Surrogate-model predictions

According to surrogate r2SCAN+rVV10, hcp Er(10$\bar{1}$0)/orthorhombic CrB(010) has a work of separation per unit area of 4 J m⁻².
At the surrogate r2SCAN+rVV10 level, cubic Laves phase LuIr$_{2}$(100)/trigonal CaSb$_{2}$O$_{6}$(10$\bar{1}$2) (remark: this method failed a lab check: work of separation) shows a work of separation per unit area of 3.2 J m⁻².
At the surrogate r2SCAN+rVV10 level, trigonal CaMg$_{2}$Sb$_{2}$(0001)/rhombohedral KHoS$_{2}$(0001) shows a work of separation per unit area of 0.6 J m⁻².
According to surrogate r2SCAN+rVV10, hexagonal LaZn$_{5}$(0001)/bcc Cr(111) has a work of separation per unit area of 3.2 J m⁻².
At the surrogate r2SCAN+rVV10 level, tetragonal WB(001)/fluorite-type PtIn$_{2}$(110) shows a work of separation per unit area of 2.5 J m⁻².
At the surrogate r2SCAN+rVV10 level, Tl(0001)/δ-MoN-type MoN(0001) (remark: this method has passed no lab check, and failed one on pairs that react) shows an interface separation energy of 1.3 J m⁻².
At the surrogate r2SCAN+rVV10 level, P4/mbm Hf3Ge2(110) on P42/nmc ZrO2(100) (remark: this method failed a lab check: work of separation) shows a work of separation per unit area of 2.5 J m⁻².
According to surrogate r2SCAN+rVV10, P42/n Nb3Si(100) on Im-3m Cs(110) has a work of separation per unit area of 0.8 J m⁻².
According to surrogate r2SCAN+rVV10, fcc Cu(100)/tetragonal Ga$_{2}$AsP(001) [zincblende (100)] (remark: this method failed a lab check: work of separation) has a work of separation per unit area of 2 J m⁻².
At the surrogate r2SCAN+rVV10 level, the MnAs(10-10) (P6₃/mmc)/Ag₂BaSnSe₄(010) (I222) interface (remark: this method failed a lab check: work of separation) shows a work of separation per unit area of 0.8 J m⁻².
According to surrogate r2SCAN+rVV10, orthorhombic Y$_{3}$Ge$_{4}$(001)/orthorhombic InGaN$_{2}$(010) [wurtzite (10-10)] (remark: this method failed a lab check: work of separation) has a work of separation per unit area of 2.8 J m⁻².
According to surrogate r2SCAN+rVV10, I-42d CuBS2(101) on Fm-3m LiCl(100) has a work of separation per unit area of 0.4 J m⁻².